Properties predicted by machine learning

Calculations on HfLa<sub>2</sub>O<sub>5</sub> (Pnma) with ML-DFT (r2SCAN) yield a c-axis hole effective mass of 5.0 mₑ.
Calculations on RhSiSbO<sub>6</sub> (P-31c) with ML-DFT (r2SCAN) yield a c-axis hole effective mass of 2.11 mₑ.
Calculations on Zn<sub>2</sub>Rb<sub>2</sub>K<sub>3</sub>H<sub>3</sub>Br<sub>12</sub> (Cmcm) with ML-r2SCAN+rVV10 yield a c-axis hole effective mass of 4.6 mₑ.
With ML-DFT (r2SCAN), we obtain for SrSeO<sub>4</sub> (Cmcm) a c-axis hole effective mass of 5.8 mₑ.
Calculations on VCsOI<sub>4</sub> (C2) with ML-r2SCAN+rVV10 yield a c-axis hole effective mass of 1.00 mₑ.
Calculations on Ti<sub>2</sub>LaNaO<sub>6</sub> (Pmn2<sub>1</sub>) with ML-DFT (r2SCAN) yield a c-axis hole effective mass of 3.1 mₑ.
Calculations on (NH4)2Sc(NH3)Cl5 (Pnma) with ML-r2SCAN+U+rVV10 yield a c-axis hole effective mass of 4.4 mₑ.
With ML-DFT (r2SCAN), we obtain for YBi2TaO7 (Imma) a c-axis hole effective mass of 3.2 mₑ.